According to ML-r²SCAN+rVV10, rhombohedral CuAlO2 (01-12) on hexagonal Si3N4 (10-10) (remark: this method failed a lab check) has an interface separation energy of 1.80 J m-2. According to ML-r²SCAN+rVV10, monoclinic TaSb2 (10-1) on hexagonal Ta3AlC2 (0001) (remark: this method failed a lab check) has an interface separation energy of 2.69 J m-2. According to ML-r²SCAN+rVV10, perovskite GdScO3 (001) on orthorhombic MgTe2O5 (001) (remark: this method failed a lab check) has an interface separation energy of 0.90 J m-2. At the ML-r²SCAN+rVV10 level, cubic BeS (110) on orthorhombic ZnGeN2 (010) (remark: this method failed a lab check) shows an interface separation energy of 1.06 J m-2. At the ML-r²SCAN+rVV10 level, cubic RhSi (100) on D03 LaMg3 (110) (remark: this method failed a lab check) shows an interface separation energy of 2.44 J m-2. According to ML-r²SCAN+rVV10, Fm-3m PbTe(110) on Fm-3m TaN(100) (remark: this method failed a lab check) has an interface separation energy of 0.99 J m-2. According to ML-r²SCAN+rVV10, bcc K (110) on 413 MAX phase AlTi4N3 (0001) (remark: this method failed a lab check) has an interface separation energy of 1.13 J m-2. At the ML-r²SCAN+rVV10 level, monoclinic Rb2PaF7 (001) on rhombohedral AgInO2 (01-12) (remark: this method failed a lab check) shows an interface separation energy of 0.68 J m-2. At the ML-r²SCAN+rVV10 level, monoclinic NbAs2 (20-1) on cubic Mg3NF3 (100) (remark: this method failed a lab check) shows an interface separation energy of 0.72 J m-2. At the ML-r²SCAN+rVV10 level, Pnma Ni2Si(101) on P63/mmc Cr2AlC(0001) (remark: this method failed a lab check) shows an interface separation energy of 4.91 J m-2. At the ML-r²SCAN+rVV10 level, P63/mmc BN(0001) on F-43m LiZnN(110) (remark: this method failed a lab check) shows an interface separation energy of 0.45 J m-2. According to ML-r²SCAN+rVV10, tetragonal NiF2 (100) on cubic Ge (110) (remark: this method failed a lab check) has an interface separation energy of 0.92 J m-2. According to ML-r²SCAN+rVV10, hexagonal C (0001) on L12 VIr3 (111) (remark: this method failed a lab check) has an interface separation energy of 0.64 J m-2. At the ML-r²SCAN+rVV10 level, fcc Rh (110) on orthorhombic Ti9Se2 (010) (remark: this method failed a lab check) shows an interface separation energy of 4.04 J m-2. According to ML-r²SCAN+rVV10, hexagonal Zr (0001) on rhombohedral Al2O3 (0001), fit 2 (remark: this method failed a lab check) has an interface separation energy of 2.11 J m-2. According to ML-r²SCAN+rVV10, Cmcm Sr3Sn2O7(100) on R-3m BaTiF6(10-10) (remark: this method failed a lab check) has an interface separation energy of 0.59 J m-2.